Surrogate-model predictions

{"compound": "diamond-cubic Ge", "space_group": "Fd-3m", "system": "interstitial O beside Ga replacing a Ge atom", "method": "estimated HSE06", "pair binding energy at total charge -1 [eV]": 0.12}
{"compound": "Hf0.5Zr0.5O2 in hafnia's polar orthorhombic form, with Hf and Zr in alternate (001) planes", "system": "Be on the Hf sublattice as a nearest neighbour of a single S atom replacing O", "method": "estimated HSE06", "fixed-charge binding energy (q = +2) [eV]": 4.39}
{"compound": "c-In2O3", "system": "one Si atom in place of a host In atom and H at an interstitial site side by side", "method": "estimated HSE06", "binding energy with pair and constituents neutral [eV]": 0.3}
{"compound": "α-Al2O3", "system": "first-neighbour pair formed by Nb substituting for Al and Si at a site normally held by Al", "method": "estimated HSE06", "stabilization energy of the pair in Nb_Al(+2) + Si_Al(+1) → Nb_Al–Si_Al(+3) [eV]": -0.72}